Rough figures, taken from calculations and perturbed at random.

With the approximate HSE functional, the pair binding energy for Fermi level in the middle of the gap (positive if bound) for an Ag–Zn defect pair (Ag_Zn–Znᵢ) in zinc oxide works out to about 2.21 eV.
With approximate HSE, the pair binding energy for Fermi level at the conduction band minimum (positive if bound) for a Hf–N defect pair (Hf_Y–N_O) in cubic yttria (Ia3̄, #206) is about 0.1 eV.
Entry for a Cl–Si defect pair (Cl_O–Si_Al) in α-aluminum oxide (remark: some electrons of Si_Al(-2) may be the host's own): approximate HSE pair binding energy for Cl_O[+] + Si_Al[2-] → (Cl_O-Si_Al)[-] (positive if bound) = about 1.9 eV.
The table lists the approximate HSE pair binding energy for Sn_Si[0] + Fᵢ[-] → (Sn_Si-Fᵢ)[-] (positive if bound) for a Sn–F defect pair (Sn_Si–Fᵢ) in low quartz (silica) (remark: Sn_Si–F_i can rearrange into a lower defect; F_i can rearrange into a lower defect) as about 1.0 eV.
Here the pair binding energy for Ge_Al[2-] + Ti_Al[-] → (Ge_Al-Ti_Al)[3-] (positive if bound) for Ge on Al's site next to Ti on Al's site in alpha-Al2O3 (R-3c) (remark: some electrons of Ge_Al–Ti_Al(-3) may be the host's own) is given by approximate PBE0 as 0.13 eV.
Here the pair binding energy for C_O[0] + Zr_Al[+] → (C_O-Zr_Al)[+] (positive if bound) for a C–Zr defect pair (C_O–Zr_Al) in α-aluminum oxide (R3̄c, #167) is given by approximate r²SCAN as about 0.38 eV.
System: a C–Ta defect pair (C_O–Ta_Zr) in baddeleyite (zirconium dioxide); functional: approximate HSE; pair binding energy for Fermi level at the conduction band minimum (positive if bound): 0.4 eV.
In this work, the pair binding energy for Be_B[-] + Be_B[-] → (Be_B-Be_B)[2-] (positive if bound) for a Be–Be defect pair (Be_B–Be_B) in h-boron nitride (P6₃/mmc, #194) at the approximate r²SCAN level is -1.15 eV.
Our approximate HSE estimate of the pair binding energy for Si_C[0] + Nᵢ[+] → (Si_C-Nᵢ)[+] (positive if bound) for a Si–N defect pair (Si_C–Nᵢ) in 4H-silicon carbide (remark: Si_C–N_i can rearrange into a lower defect; N_i can rearrange into a lower defect) is 1.53 eV.
For the pair binding energy for Li_Al[+] + Y_Al[+] → (Li_Al-Y_Al)[2+] (positive if bound) for a Li–Y defect pair (Li_Al–Y_Al) in aluminum nitride (remark: the host may rearrange around Li_Al–Y_Al(+2)), the approximate HSE value is 0.64 eV.
Using approximate r²SCAN, we find that the pair binding energy for Ta_Hf[+] + V_Zr[-] → (Ta_Hf-V_Zr)[0] (positive if bound) for Ta on Hf's site next to a vacancy of Zr in HfZrO4 (Pc, an ordered alloy) (remark: the host may rearrange around Ta_Hf–v_Zr(0); Ta_Hf–v_Zr can rearrange into a lower defect; the host may rearrange around v_Zr(-1); v_Zr can rearrange into a lower defect) is about 0.6 eV.
[approximate PBE0] The pair binding energy for Hᵢ[+] + Oᵢ[-] → (Hᵢ-Oᵢ)[0] (positive if bound) for a H–O defect pair (Hᵢ–Oᵢ) in alpha-quartz silica (P3₂21, #154) is 2.4 eV.
The entry for Ge on La's site next to Si on La's site in hexagonal La2O3 (P-3m1) records the approximate PBE0 pair binding energy for Ge_La[3-] + Si_La[+] → (Ge_La-Si_La)[2-] (positive if bound) as 0.8 eV.
We consider a Sn–Ti defect pair (Sn_Hf–Ti_Hf) in monoclinic hafnia, for which the approximate HSE pair binding energy for Sn_Hf[0] + Ti_Hf[+] → (Sn_Hf-Ti_Hf)[+] (positive if bound) is about -0.40 eV.
We report the approximate HSE pair binding energy for Ta_Hf[5-] + Hᵢ[-] → (Ta_Hf-Hᵢ)[6-] (positive if bound) for a Ta–H defect pair (Ta_Hf–Hᵢ) in HZO (Pc, #7, ordered alloy) (remark: some electrons of Ta_Hf–H_i(-6) may be the host's own; Ta_Hf–H_i(-6) may not be converged; the host may rearrange around Ta_Hf–H_i(-6); Ta_Hf(-5) may not be converged) as 0.06 eV.
The approximate r²SCAN data give the pair binding energy for Si_Y[+] + V_O[2+] → (Si_Y-V_O)[3+] (positive if bound) for a Si–vacancy defect pair (Si_Y–V_O) in cubic yttria (Ia3̄, #206) as about 1.04 eV.
The predicted pair binding energy for Be_Ga[+] + C_O[4+] → (Be_Ga-C_O)[5+] (positive if bound) for a Be–C defect pair (Be_Ga–C_O) in β-gallium(III) oxide (remark: Be_Ga–C_O(+5) has rearranged away from the named sites; Be_Ga–C_O(+5) may not be converged), using approximate r²SCAN, is about 4.36 eV.
